| Formula | Functional | Remark | Result |
|---|---|---|---|
| In0.9375Al0.0625Sb/In0.875Al0.125Sb heterojunction, pseudomorphic on MgTe(110) | ML-HSE06 + SOC | this method failed a lab check | valence band offset (In0.9375Al0.0625Sb relative to In0.875Al0.125Sb) 0.06 eV |
| In0.1875Al0.25Ga0.5625As0.375P0.625/In0.25Al0.125Ga0.625As0.5Sb0.5 heterojunction, pseudomorphic on GaAs(001) | ML-HSE06 + SOC | this method failed a lab check | valence band offset (In0.1875Al0.25Ga0.5625As0.375P0.625 relative to In0.25Al0.125Ga0.625As0.5Sb0.5) -1.06 eV |
| Si0.4375Ge0.5625/Si0.875Ge0.125 on Si0.25Ge0.75(001) | ML-HSE06 + SOC | this method failed a lab check | valence band offset (Si0.4375Ge0.5625 relative to Si0.875Ge0.125) 0.21 eV |
| InP/In0.8125Al0.1875As0.25P0.75 heterojunction, pseudomorphic on GaP(001) | ML-HSE06 + SOC | this method failed a lab check | valence band offset (InP relative to In0.8125Al0.1875As0.25P0.75) -0.03 eV |
| In0.1875Al0.5Ga0.3125N/In0.1875Ga0.8125N heterojunction, pseudomorphic on Al0.75Ga0.25N(0001) | ML-HSE06 + SOC | this method failed a lab check | valence band offset (In0.1875Al0.5Ga0.3125N relative to In0.1875Ga0.8125N) -0.37 eV |
| In0.9375Al0.0625As0.875Sb0.125/ZnSe0.6875Te0.3125 heterojunction, pseudomorphic on InAs(001) | ML-HSE06 + SOC | this method failed a lab check | valence band offset (In0.9375Al0.0625As0.875Sb0.125 relative to ZnSe0.6875Te0.3125) 0.38 eV |
| Zn0.5625Mg0.4375Se0.0625Te0.9375/Zn0.0625Cd0.9375Te heterojunction, pseudomorphic on GaSb(110) | ML-HSE06 + SOC | this method failed a lab check | valence band offset (Zn0.5625Mg0.4375Se0.0625Te0.9375 relative to Zn0.0625Cd0.9375Te) -0.54 eV |
| Si0.625Ge0.3125Sn0.0625/Si heterojunction, pseudomorphic on Ge(110) | ML-HSE06 + SOC | this method failed a lab check | valence band offset (Si0.625Ge0.3125Sn0.0625 relative to Si) 0.22 eV |
| In0.25Al0.1875Ga0.5625As/InP heterojunction, pseudomorphic on GaAs(001) | ML-HSE06 + SOC | this method failed a lab check | valence band offset (In0.25Al0.1875Ga0.5625As relative to InP) 0.30 eV |
| In0.125Ga0.875As0.8125P0.1875/AlAs0.1875Sb0.8125 heterojunction, pseudomorphic on InP(001) | ML-HSE06 + SOC | this method failed a lab check | valence band offset (In0.125Ga0.875As0.8125P0.1875 relative to AlAs0.1875Sb0.8125) -0.18 eV |
| Al0.125Ga0.875As/GaAs0.125P0.875 heterojunction, pseudomorphic on GaAs(001) | ML-HSE06 + SOC | this method failed a lab check | valence band offset (Al0.125Ga0.875As relative to GaAs0.125P0.875) 0.16 eV |
| Zn0.375Mg0.625S/AlAs0.875P0.125 on Ge(110) | ML-HSE06 + SOC | this method failed a lab check | valence band offset (Zn0.375Mg0.625S relative to AlAs0.875P0.125) -1.79 eV |
| GaAs0.1875Sb0.8125/InAs0.25P0.75 heterojunction, pseudomorphic on Ge(110) | ML-HSE06 + SOC | this method failed a lab check | valence band offset (GaAs0.1875Sb0.8125 relative to InAs0.25P0.75) 1.02 eV |
| InAs0.1875P0.8125/In0.4375Al0.5625As heterojunction, pseudomorphic on InP(001) | ML-HSE06 + SOC | this method failed a lab check | valence band offset (InAs0.1875P0.8125 relative to In0.4375Al0.5625As) -0.04 eV |
| In0.1875Al0.8125As/MgS0.9375Te0.0625 heterojunction, pseudomorphic on InP(001) | ML-HSE06 + SOC | this method failed a lab check | valence band offset (In0.1875Al0.8125As relative to MgS0.9375Te0.0625) 1.44 eV |
| Al0.9375Ga0.0625As0.125Sb0.875/GaAs0.25Sb0.75 on InP(001) | ML-HSE06 + SOC | this method failed a lab check | valence band offset (Al0.9375Ga0.0625As0.125Sb0.875 relative to GaAs0.25Sb0.75) -0.31 eV |
| In0.1875Al0.8125As/AlP0.875Sb0.125 heterojunction, pseudomorphic on GaAs(001) | ML-HSE06 + SOC | this method failed a lab check | valence band offset (In0.1875Al0.8125As relative to AlP0.875Sb0.125) 0.16 eV |
| ZnS0.4375Se0.5625/AlP heterojunction, pseudomorphic on Si0.75Ge0.25(001) | ML-HSE06 + SOC | this method failed a lab check | valence band offset (ZnS0.4375Se0.5625 relative to AlP) -0.19 eV |
| In0.25Al0.5625Ga0.1875As/Si0.15625Ge0.84375 heterojunction, pseudomorphic on GaAs(001) | ML-HSE06 + SOC | this method failed a lab check | valence band offset (In0.25Al0.5625Ga0.1875As relative to Si0.15625Ge0.84375) -0.69 eV |
| In0.25Al0.0625Ga0.6875As0.5P0.5/In0.1875Al0.8125P on GaAs(001) | ML-HSE06 + SOC | this method failed a lab check | valence band offset (In0.25Al0.0625Ga0.6875As0.5P0.5 relative to In0.1875Al0.8125P) 0.61 eV |
| Al0.875Ga0.125As0.5625P0.4375/GaAs heterojunction, pseudomorphic on GaAs(110) | ML-HSE06 + SOC | this method failed a lab check | valence band offset (Al0.875Ga0.125As0.5625P0.4375 relative to GaAs) -0.66 eV |
| Si0.59375Ge0.40625/Si0.5Ge0.5 on InAs(110) | ML-HSE06 + SOC | this method failed a lab check | valence band offset (Si0.59375Ge0.40625 relative to Si0.5Ge0.5) -0.04 eV |
| In0.0625Ga0.9375As0.875P0.125/Hg0.25Mg0.75S on GaAs(001) | ML-HSE06 + SOC | this method failed a lab check | valence band offset (In0.0625Ga0.9375As0.875P0.125 relative to Hg0.25Mg0.75S) 1.73 eV |
| Al0.9375Ga0.0625As0.875Sb0.125/InAs0.25P0.75 heterojunction, pseudomorphic on GaSb(001) | ML-HSE06 + SOC | this method failed a lab check | valence band offset (Al0.9375Ga0.0625As0.875Sb0.125 relative to InAs0.25P0.75) 0.13 eV |